Estimates only: a machine-learned model predicted what each named method would give, and no value below is a calculation or measurement. Some random noise has been added.

For the minimum segregation energy (interface minus semiconductor interior, at the most favourable site) of an interstitial Cu atom placed at the Ta2Co-on-Si(111) interface (remark: an idealized interface), ML-predicted r2SCAN yields -1.34 eV.
Question: For an interstitial Hf atom sitting between the Ru film and the Si(110) surface (remark: an idealized interface), what is the segregation energy per dopant atom in ML-predicted r2SCAN? Answer: -2.1 eV.
The table lists the ML-predicted r2SCAN energy of segregation (dopant at the optimal interface site minus dopant in the semiconductor) for interstitial Au at the interface of YZn on Si(001) (remark: an idealized interface) as -3.44 eV.
The value we adopt for the ML-predicted r2SCAN segregation energy (energy change on moving the dopant from inside the semiconductor to its most stable interface site) of Cr at an interstitial site at the ScSi (CrB type)/Ge(110) interface (remark: an idealized interface) is about -2.2 eV.
For a system consisting of the F interstitial at the junction of TaIr3 and Si(110) (remark: an idealized interface), the ML-predicted r2SCAN dopant segregation energy (best interface site relative to the semiconductor interior, negative if the interface is preferred) is -2.2 eV.
For a system consisting of substitutional Sn at the interface that Si(110) forms with Pt (fcc) (remark: an idealized interface), the ML-predicted r2SCAN minimum segregation energy (interface minus semiconductor interior, at the most favourable site) is -0.7 eV.
System: the V3Ge (relaxed from COD 1538974)/SiGe(001) interface with a single Ni interstitial (remark: an idealized interface); functional: ML-predicted r2SCAN; segregation energy (negative when the best interface site is more stable than a site inside the semiconductor): -2.10 eV.
Applied to an interstitial Mn atom at the Ta2B (relaxed from COD 1511330)/Si(111) interface (remark: an idealized interface), ML-predicted r2SCAN gives the segregation energy (minimum dopant energy over interface sites minus its energy within the semiconductor) as -2.8 eV.
According to ML-predicted r2SCAN, the interface segregation energy (lowest-energy interface site minus semiconductor bulk site) for interstitial Al at the interface of Ir on Si(110) (remark: an idealized interface) equals -3.53 eV.
The ML-predicted r2SCAN number for the best-site segregation energy of the Rh2Sb/Si(110) heterointerface hosting the Ge_Si substitutional defect (remark: an idealized interface) is about 0.3 eV.
Our ML-predicted r2SCAN estimate of the interfacial segregation energy (energy at the preferred interface site, taking the semiconductor interior as zero) for an interface between Hf5Si3 and Ge(111) containing a substitutional Sn atom (remark: an idealized interface) is about -0.4 eV.
For the Na interstitial at the Ti2Pd3/SiGe(001) interface (remark: an idealized interface), ML-predicted r2SCAN gives the segregation energy (energy change on moving the dopant from inside the semiconductor to its most stable interface site) as -1.2 eV.
With exchange and correlation described by ML-predicted r2SCAN, the dopant segregation energy for the H interstitial at the junction of HfGe and Si(111) (remark: an idealized interface) is -1.4 eV.
